Calculated results with some random noise added

alpha-Al2O3, Cl substituting for O immediately neighbouring C at a site normally held by O by approximate HSE06 (remark: C_O–Cl_O(+7) has rearranged away from the named sites; C_O–Cl_O(+7) may not be converged; C_O–Cl_O(+5) may not be converged; the host may rearrange around C_O–Cl_O(+5); the host may rearrange around C_O–Cl_O(+7)) -> transition level below conduction band (+7/+5) 7.53 eV
zinc-blende GaSb (F-43m), V_Ga-V_Sb complex by approximate HSE06 (remark: v_Sb can rearrange into a lower defect) -> binding energy of the pair in charge state -2 1.8 eV
HfSiO4 (I41/amd), nearest-neighbour pair of Y substituting for Hf and the F_O substitutional defect by approximate HSE06 -> energy lowering upon pairing, F_O(+1) + Y_Hf(0) → F_O–Y_Hf(+1) 0.76 eV
4H-SiC, S_C substitution next to substitutional silicon on the carbon sublattice by approximate HSE06 -> +2/+1 thermodynamic level below the CBM 0.73 eV
HfZrO4 (Pc), nearest-neighbor pair of a La_Hf substitution and aluminum substituting for zirconium, an ordered alloy by approximate HSE06 (remark: the host may rearrange around Al_Zr–La_Hf(0)) -> E_C − ε(0/-2) 3.97 eV
monoclinic HfO2, +1 state of Na_int by approximate r2SCAN -> activation energy for migration (within the (-1 0 2) plane) 3.23 eV
wurtzite ZnO (P63mc), Cu at a Zn site next to Na at a Zn site by approximate HSE06 -> location of ε(0/-1) above the valence band edge 0.93 eV
Co (P63/mmc), vacancy-mediated Mn diffusion, hcp, on Co's site, paired with a vacancy of Co by approximate r2SCAN -> rate-limiting migration barrier (in all three dimensions) 0.49 eV
bixbyite In2O3 (Ia-3), Hf substituting for In paired with a single N atom replacing O at nearest-neighbour distance by approximate HSE06 -> thermodynamic charge transition level (+1/0) from the valence band 0.77 eV
rutile GeO2, As on Ge's site next to interstitial H by approximate HSE06 -> binding energy (positive if they attract) (As_Ge(-1) + H_i(+1) → As_Ge–H_i(0)) 0.9 eV
monoclinic ZrO2 (P21/c), nearest-neighbor pair of Ti on the Zr site and substitutional Mg on the Zr sublattice by approximate HSE06 -> binding energy in the neutral charge state 0.18 eV
cubic Y2O3 (Ia-3), F on O's site next to Zr on Y's site by approximate HSE06 -> thermodynamic charge transition level (-1/-2) from the valence band 5.51 eV